These calculated values have been blurred a little, so none is exact.

The approximate dielectric-dependent hybrid+SOC data give the CBM of β-AlIn0.25Ga0.75O3 relative to β-In0.25Ga1.75O3 for the junction between β-(InxGa1−x)2O3 (x = 0.125) and β-AlInxGa1−xO3 (x = 0.25) (substrate: β-AlIn0.25Ga0.75O3(010)) as about 1.1 eV.
The value we adopt for the approximate r²SCAN maximum E_saddle among steps that move the dopant of Ni migration by the vacancy mechanism in Ru (P63/mmc, hcp, on Ru's site, paired with a vacancy of Ru) is about 1.40 eV.
Approximate r²SCAN impurity energy on the Ga sublattice in the fourth atomic plane of GaAs, referenced to the principal interfacial site for Mg in place of Al or Ga at the interface of AlAs on GaAs(001) (1.56×10¹⁴ per cm²): 0.01 eV.
In the case of the point defect V_Y in cubic Y2O3, the metastable trap depth E_c − E_t (0/-1) from approximate HSE is 4.19 eV.
For reference, the approximate HSE binding energy E_b for E_F at the VBM (positive = bound) for a F_O-V_O pair in tetragonal SnO is about -0.18 eV.
The approximate HSE value of the energy to transfer the dopant from the AlN interior to the interface for the Se-on-N substitutional defect at the interface of AlN on (0001)-oriented GaN (2.85×10¹⁴ per cm²) is -0.78 eV.
Within approximate r²SCAN+rVV10 with HSE06 band edges, the CBM of AgScSe2 relative to Sr2Ge for trigonal AgScSe2(10-12)/orthorhombic Sr2Ge(010) comes to about -0.14 eV.
Next is Ba on Hf's site next to S on O's site in monoclinic HfO2 (P21/c), where approximate r²SCAN puts the binding energy E_b for (Ba_Hf–S_O)⁰ from Ba_Hf⁻² + S_O⁺² (positive = bound) at about 1.89 eV.
In this work, the work of interfacial separation per unit area for KTaO3(110) covered by K(110) (remark: this method failed a lab check: a work of adhesion's change between two substrates) at the approximate r²SCAN+rVV10 level is 0.3 J m-2.
For N on O's site next to interstitial H in monoclinic HfO2 (P21/c), approximate HSE gives the metastable trap depth E_c − E_t (+2/+1) as 3.0 eV.
Approximate HSE06+SOC CBM of MgS0.8125Se0.1875 relative to Cd0.0625Mg0.9375S for Cd0.0625Mg0.9375S/MgS0.8125Se0.1875 on GaAs(001): about 0.1 eV.
